A fitted model's guesses for materials that may not exist (not first-principles results):

ML-r²SCAN+rVV10 predicts that Cd2HgMg2S5 (space group I-4m2) has a Tr(κL)/3 of the isotopically pure material at 300 K (BTE, r2SCAN functional) of 2.33 W/m·K.